Calculated results with some random noise added

Compound	Symmetry	Case	Method	Remark	Result
bulk 2H-WSe2	-	complex of a P atom occupying a Se site and a Ta_W substitution	approximate HSE06	-	energy released by the reaction P_Se(0) + Ta_W(-1) + h⁺ → P_Se–Ta_W(0) -0.32 eV
HfZrO4	Pc	interstitial C atoms, q = +4, ordered ferroelectric	approximate HSE06	-	kinetic barrier to long-range diffusion (along [1 0 0]) 0.31 eV
rock-salt MgO	-	Ti on Mg's site next to a vacancy of O	approximate HSE06	-	thermodynamic +2/+1 level above the valence band 3.66 eV
α-quartz SiO2	-	S substituting for O immediately neighbouring an extra Cu atom between lattice sites	approximate HSE06	-	binding energy of the +1 complex 0.64 eV
monoclinic HfO2	-	C substituting for O next to In on the Hf site	approximate HSE06	-	binding energy (positive if they attract) (between neutral defects) 3.03 eV
α-Al2O3	-	Pd interstitial carrying total charge +2, unpaired electrons: 2	approximate r2SCAN	If the spin changes on the way, to 0 unpaired electrons, the barrier in r2SCAN could be as low as 2.42 eV; If the spin changes on the way, to 0 unpaired electrons, the barrier in HSE06 could be as low as 2.41 eV	migration enthalpy (in all three dimensions) 2.67 eV
cubic Y2O3	-	chlorine in place of one oxygen atom	approximate HSE06	-	transition level above valence band (0/-1) 4.8 eV
anatase TiO2	I41/amd	nearest-neighbour pair of the N-on-O substitution and Al at a site normally held by Ti	approximate HSE06	-	+1/-2 level relative to the VBM 2.77 eV